Machine-learning estimates, not calculations

gallium phosphide, substitutional aluminum impurity at the gallium site complexed with a substitutional fluorine impurity at the phosphorus site by ML-estimated HSE (remark: shallow levels aren't counted) -> transition level above valence band (+2/+1) 0.92 eV
θ-aluminum oxide in C2/m, diffusion of the K_Al-v_Al complex, charge state -5 by ML-estimated r²SCAN -> migration barrier 2.68 eV
diamond (carbon), fluorine interstitial complexed with a lithium interstitial by ML-predicted HSE -> binding energy (positive if they attract) (between neutral defects) 6.61 eV
4H-silicon carbide, substitutional scandium impurity at the silicon site complexed with a manganese interstitial by ML-predicted HSE -> binding energy (positive if they attract) (Sc_Si(-1) + Mn_i(0) → Sc_Si–Mn_i(-1)) 0.58 eV
HfZrO4 in Pc, Hf on O's site next to N on O's site, an ordered alloy by estimated HSE (remark: shallow levels aren't counted) -> transition level above valence band (+3/+1) 3.44 eV
aluminum nitride, diffusion of the Mn_Al-v_Al complex, charge state -3 by ML-HSE -> migration barrier 2.42 eV
hafnia in Pca2₁, substitutional magnesium impurity at the hafnium site complexed with a manganese interstitial by ML-HSE -> binding energy (positive if they attract) (Mg_Hf(-2) + Mn_i(-3) → Mg_Hf–Mn_i(-5)) -0.54 eV
magnesium oxide, interstitial palladium diffusion, charge state +1 by ML-estimated HSE -> migration barrier 0.51 eV
2H-WS2 in P63/mmc, Al on W's site next to Sc on W's site by ML-predicted HSE (remark: shallow levels aren't counted) -> transition level above valence band (-1/-2) 0.34 eV
molybdenite (molybdenum disulphide) in P6₃/mmc, substitutional rhenium impurity at the molybdenum site complexed with a substitutional tungsten impurity at the molybdenum site by estimated HSE -> binding energy (positive if they attract) (Fermi level at mid-gap) -0.19 eV
gallium nitride, substitutional lanthanum impurity at the gallium site complexed with a substitutional yttrium impurity at the gallium site by ML-estimated HSE -> binding energy (positive if they attract) (La_Ga(0) + Y_Ga(0) → La_Ga–Y_Ga(0)) -0.05 eV
beta-Ga2O3 in C2/m, Sb on Ga's site next to interstitial H by ML-predicted HSE (remark: shallow levels aren't counted) -> transition level above valence band (+3/+1) 2.89 eV
quartz (silica) in P3₂21, substitutional magnesium impurity at the silicon site complexed with an oxygen interstitial by estimated HSE -> binding energy (positive if they attract) (Mg_Si(-2) + O_i(-2) → Mg_Si–O_i(-4)) -2.44 eV
indium phosphide, substitutional arsenic impurity at the indium site complexed with a missing phosphorus atom by ML-HSE (remark: shallow levels aren't counted) -> transition level above valence band (+1/0) 1.11 eV
argutite (germania), substitutional beryllium impurity at the germanium site complexed with a substitutional chlorine impurity at the oxygen site by surrogate HSE -> binding energy (positive if they attract) (Be_Ge(-1) + Cl_O(+1) → Be_Ge–Cl_O(0)) 1.57 eV
bixbyite In2O3 in Ia-3, Be on In's site next to Ca on In's site by estimated HSE (remark: shallow levels aren't counted) -> transition level above valence band (+1/0) 0.75 eV
zinc oxide, substitutional silicon impurity at the zinc site complexed with a potassium interstitial by ML-predicted HSE -> binding energy (positive if they attract) (Si_Zn(+2) + K_i(+1) → Si_Zn–K_i(+3)) -1.01 eV
hexagonal La2O3 in P-3m1, C on La's site next to a vacancy of O by ML-predicted HSE (remark: shallow levels aren't counted) -> transition level below conduction band (+4/+3) 4.87 eV
diamond-cubic Ge in Fd-3m, interstitial Cl next to interstitial Co by ML-predicted HSE -> binding energy (positive if they attract) (Fermi level at mid-gap) 0.09 eV
rutile (titanium dioxide), substitutional magnesium impurity at the titanium site complexed with a lithium interstitial by ML-predicted HSE (remark: shallow levels aren't counted) -> transition level above valence band (+1/-1) 0.43 eV
monoclinic zirconium dioxide in P2₁/c, substitutional barium impurity at the zirconium site complexed with a substitutional strontium impurity at the zirconium site by surrogate HSE -> binding energy (positive if they attract) (Ba_Zr(-2) + Sr_Zr(-2) → Ba_Zr–Sr_Zr(-4)) -0.33 eV
zinc-blende AlAs in F-43m, C on As's site next to Si on Al's site by ML-HSE -> binding energy (positive if they attract) (between neutral defects) 2.61 eV
diamond cubic Si in Fd-3m, Al on Si's site next to Pd on Si's site by ML-estimated HSE -> binding energy (positive if they attract) (Al_Si(-1) + Pd_Si(+2) → Al_Si–Pd_Si(+1)) 1.25 eV
gallium arsenide, substitutional tungsten impurity at the gallium site complexed with a lithium interstitial by surrogate HSE -> binding energy (positive if they attract) (Fermi level at the conduction band's bottom) 0.57 eV